Estimated by a model fitted to DFT

{"compound": "Fm-3m DyH2(111) on C2/c SrSiO3(10-1)", "method": "ML-r²SCAN+rVV10", "remark": "this method failed a lab check: work of separation", "work of separation per unit area [J/m2]": 0.8}
{"compound": "tetragonal Ti5Te4 (110) on a cubic HfC (100) substrate", "method": "ML-r²SCAN+rVV10", "work of separation per unit area [J/m2]": 0.9}
{"compound": "I4/mmm MoSi2(001) on R-3m RbHoS2(11-20)", "method": "ML-r²SCAN+rVV10", "remark": "this method failed a lab check: work of separation", "work of separation per unit area [J/m2]": 1}
{"compound": "P42/mnm IrO2(110) on Fm-3m Co2MnGa(100)", "method": "ML-r²SCAN+rVV10", "work of separation per unit area [J/m2]": 4}
{"compound": "rhombohedral Bi (01-12) on an orthorhombic Pt3Ge2 (100) substrate", "method": "ML-r²SCAN+rVV10", "work of separation per unit area [J/m2]": 1.9}
{"compound": "Im-3m Li(110) on Fm-3m SrCl2(111)", "method": "ML-r²SCAN+rVV10", "remark": "this method failed a lab check: work of separation", "work of separation per unit area [J/m2]": 0.3}
{"compound": "rhombohedral Al4C3 (0001) on a monoclinic ZnV2O6 (10-1) substrate", "method": "ML-r²SCAN+rVV10", "work of separation per unit area [J/m2]": 1}
{"compound": "P63/mmc K3P(10-10) on R-3m Ba3P2O8(0001)", "method": "ML-r²SCAN+rVV10", "work of separation per unit area [J/m2]": 0.8}
{"compound": "cubic ScAl3 (100) on a hexagonal MnTe (10-10) substrate", "method": "ML-r²SCAN+rVV10", "remark": "this method failed a lab check: work of separation", "work of separation per unit area [J/m2]": 0.9}
{"compound": "tetragonal Sn (110) on a cubic Na2Se (111) substrate", "method": "ML-r²SCAN+rVV10", "remark": "this method failed a lab check: work of separation", "work of separation per unit area [J/m2]": 0.4}
{"compound": "cubic RuAl (110) on a cubic Nb3Sn (110) substrate", "method": "ML-r²SCAN+rVV10", "work of separation per unit area [J/m2]": 4.7}
{"compound": "Sb (0001) in contact with AlF3 (01−12)", "method": "ML-r²SCAN+rVV10", "remark": "this method failed a lab check: a work of adhesion's change between two substrates", "interface separation energy [J/m2]": 0.2}
{"compound": "orthorhombic Ag3Sn (100) on an orthorhombic Pt2Ge3 (100) substrate", "method": "ML-r²SCAN+rVV10", "work of separation per unit area [J/m2]": 2.1}
{"compound": "Fm-3m TiN(100) on P-3m1 Sc2C(0001)", "method": "ML-r²SCAN+rVV10", "work of separation per unit area [J/m2]": 2.4}
{"compound": "bcc Ta (110) on a monoclinic Nb2Se3 (10-1) substrate", "method": "ML-r²SCAN+rVV10", "work of separation per unit area [J/m2]": 2.2}
{"compound": "C2/m TaSb2(10-1) on I4/mcm Pt3Ge(101)", "method": "ML-r²SCAN+rVV10", "work of separation per unit area [J/m2]": 1.9}
{"compound": "monoclinic Pt3Si (11-1) on an AuCu3-type TmIn3 (100) substrate", "method": "ML-r²SCAN+rVV10", "work of separation per unit area [J/m2]": 3.1}
{"compound": "body-centered tetragonal In (101) on a rhombohedral Ni3C (10-14) substrate", "method": "ML-r²SCAN+rVV10", "work of separation per unit area [J/m2]": 3.2}
{"compound": "hexagonal AlN (0001)B on a hexagonal K3Bi (0001) substrate", "method": "ML-r²SCAN+rVV10", "work of separation per unit area [J/m2]": 1.9}
{"compound": "orthorhombic FeAl3Si2 (100) on a PuBr3-type DyCl3 (001) substrate", "method": "ML-r²SCAN+rVV10", "remark": "this method failed a lab check: work of separation", "work of separation per unit area [J/m2]": 0.4}
{"compound": "bcc Cr (110) on a cubic CoSi (100) substrate", "method": "ML-r²SCAN+rVV10", "work of separation per unit area [J/m2]": 4.1}
{"compound": "Fm-3m Rh(111) on Imm2 Cu2SnTe3(101)", "method": "ML-r²SCAN+rVV10", "work of separation per unit area [J/m2]": 2}
{"compound": "R-3c LaCuO3(11-20) on Fm-3m YPo(100)", "method": "ML-r²SCAN+rVV10", "work of separation per unit area [J/m2]": 3.8}
{"compound": "orthorhombic Sb2S3 (101) on a tetragonal Ga2Te5 (101) substrate", "method": "ML-r²SCAN+rVV10", "work of separation per unit area [J/m2]": 0.3}
{"compound": "orthorhombic PtF4 (010) on a cubic Li2Te (111) substrate", "method": "ML-r²SCAN+rVV10", "work of separation per unit area [J/m2]": 1.6}
{"compound": "hexagonal ZrB2 (0001) on a cubic HoTl (111) substrate", "method": "ML-r²SCAN+rVV10", "work of separation per unit area [J/m2]": 3.9}
{"compound": "R-3m MoB2(10-14) on Fm-3m Ir2P(100)", "method": "ML-r²SCAN+rVV10", "work of separation per unit area [J/m2]": 4.9}
{"compound": "P213 PtAl(100) on P21/c Pd7Se2(10-1)", "method": "ML-r²SCAN+rVV10", "work of separation per unit area [J/m2]": 3}
{"compound": "tetragonal TiAlN2 (110) [rock salt (100)] on a tetragonal Ba2CaWO6 (110) substrate", "method": "ML-r²SCAN+rVV10", "remark": "this method failed a lab check: work of separation", "work of separation per unit area [J/m2]": 2.8}